Learned estimates of DFT results for known or invented materials (not simulated directly)

* AlSr on amorphous HfO2: ML-r²SCAN (remark: a learned potential made the glass) work of separation W_sep without relaxation 2.21 J m⁻²
* crystalline Mo₃AlC₄/a-ZrO₂ gate stack: ML-r²SCAN (remark: a learned potential made the glass; this method failed a lab check) effective workfunction Φ_eff 3.92 eV
* palladium germanide (Pd₇Ge) (Fm3̄m): ML-r2SCAN, quasi-harmonic to first order r²SCAN orientation-averaged coefficient of linear thermal expansion at 300 K 13.7 10⁻⁶/K
* glassy silicon potassium sodium boron oxide (K/(Si+K+Na+B) = 0.16, Na/(Si+K+Na+B) = 0.12, B/(Si+K+Na+B) = 0.11): ML-r²SCAN (remark: a learned potential made the glass) static k value 5.17
* tin tantalum sulfide (SnTaS₂) (P6₃/mmc), (101̄0) slab: an ML model of the study of adsorption in HSE06 (starting from r2SCAN's structures) ΔE_H* (HSE06) -0.54 eV
* K2Ca2NClF2 (R-3m): ML-r²SCAN ε∞ (r2SCAN) 3.02
* BiO₁₆RuSr₆Te₂ (P1̄), N substitutional on O: ML-HSE06 (remark: further charges may be stable) trap level Et − Ev (-/0) 1.18 eV
* In₃Ru/a-HfO₂ gate stack, with 7 interfacial O atoms per nm²: ML-r²SCAN (remark: a learned potential made the glass; this method failed a lab check) effective workfunction Φ_eff 4.71 eV